Neither calculated nor measured, every value below is a machine-learned model's estimate of what the named method would find. Some random noise has been added.

The ML-r²SCAN+rVV10 result for the impurity-modified work of separation of Mo(110) on TaN(001) (rock salt structure) with S at an areal density of 4.2 nm^-2 where the two meet (remark: this method has passed no lab check, and failed one on pairs that react) is about 1.99 J/m2.
Here the complex binding energy (neutral pair from neutral constituents, positive means attraction) for Ba on Ge's site next to interstitial Ag in diamond-cubic Ge (Fd-3m) is given by ML-HSE06 hybrid DFT as 2.0 eV.
For a defect pair of a H-on-O substitution and a Nb interstitial in monoclinic InGaZnO4 (P2/m, ordered alloy phase), the binding energy (energy cost of separating the pair) for neutral pair from neutral constituents at the ML-HSE06 hybrid DFT level of theory is about 1.0 eV.
The entry for a pair made of an interstitial vanadium atom and substitutional Na in diamond-cubic Ge (Fd$\bar{3}$m) records the ML-HSE06 hybrid DFT binding energy E$_b$ (neutral pair from neutral constituents, > 0 is attractive) as about 2.5 eV.
Going by ML-r2SCAN meta-GGA, the dopant segregation energy (positive if the dopant prefers the semiconductor interior to every interface site) for substitutional Zn on the Si site at the a-Y2O3/Si(001) interface (remark: an idealized interface; a learned potential made the glass) should be about 0.0 eV.
What does ML-HSE06 hybrid DFT give for the binding energy of the complex (energy cost of separating the pair) for neutral defects of interstitial Al next to interstitial Mn in zinc-blende GaSb (F-43m)? 2.0 eV.
The ML-r²SCAN+rVV10 work of separation after relaxation for the Sn(100)/MoSi-terminated Mo3Si(001) (A15 type) boundary decorated with S at a dose of 8.4e14 cm^-2 (remark: this method has passed no lab check, and failed one on pairs that react) is 0.5 J/m2.
This section concerns As occupying one Si site at the interface of Si(110) with an overlayer of PdSn4 (relaxed from COD 1536196) (remark: an idealized interface), whose minimum segregation energy (interface minus semiconductor interior, at the most favourable site) in ML-r2SCAN meta-GGA is about -1.13 eV.
For reference, the ML-r2SCAN meta-GGA best-site segregation energy for Mo3Si on Ge(001) with the Pd_i defect at the interface (remark: an idealized interface) is about -2.02 eV.
In the case of the complex formed when a single Na interstitial joins the vacancy-centred Al4V cluster in elemental silicon-I (remark: all defects neutral), the binding energy of the added interstitial from ML-HSE06 hybrid DFT is 0.8 eV.
What does ML-HSE06 hybrid DFT give for the Eb (isolated defects minus complex) for neutral defects of As on N's site next to interstitial vanadium in wurtzite GaN (P63mc)? 1.0 eV.
The ML-HSE06 hybrid DFT value of the binding energy (neutral defects, isolated defects minus complex) for the V<sub>Ge</sub>–Cr<sub>i</sub> center in zinc-blende SiGe (F-43m, #216, ordered alloy structure) is 2.9 eV.
With exchange and correlation described by ML-r2SCAN meta-GGA, the bulk-to-interface segregation energy for Te on the Si sublattice at the interface of Si(001) with an overlayer of YGa6 (remark: an idealized interface) is -1.9 eV.
